Estimated by a model fitted to DFT

wurtzite GaN, Cd on Ga's site next to interstitial Na
functional: ML-predicted HSE06
binding energy (positive if they attract) (Fermi level at the valence band's top): 0.2 eV

monoclinic HfO2, complex of Ta replacing a Hf atom and an extra, interstitial Fe atom
functional: ML-HSE06
stabilization energy of the pair in Ta_Hf(-1) + Fe_i(-1) → Ta_Hf–Fe_i(-2): 0.39 eV

diamond-cubic Ge (Fd-3m), Al_Ge substitutional defect with an extra Mn atom between lattice sites as its nearest neighbour
functional: ML-predicted HSE06
binding energy for E_F pinned at the conduction band's bottom: 0.46 eV

diamond (C), N_C-Si_C complex
functional: ML-HSE06
energy lowering upon pairing, N_C(-1) + Si_C(0) → N_C–Si_C(-1): 1.3 eV

rutile TiO2, Cl_i-H_i pair
functional: ML-estimated HSE06
binding energy of the pair in charge state +2: 0.19 eV

4H-SiC, nearest-neighbor pair of Sc replacing a Si atom and a Cl_Si substitution
functional: ML-predicted HSE06
binding energy of the neutral pair: 2.63 eV

crystalline InGaZnO4, with Ga and Zn ordered in rows, P substituting for In directly beside the K_In substitutional defect
functional: ML-HSE06
equilibrium binding energy at the valence band's top: 0.62 eV

wurtzite AlN, Si on the Al sublattice adjacent to a single P atom replacing Al
functional: surrogate HSE06
association energy for P_Al(0) + Si_Al(+1) → P_Al–Si_Al(+1): 0.39 eV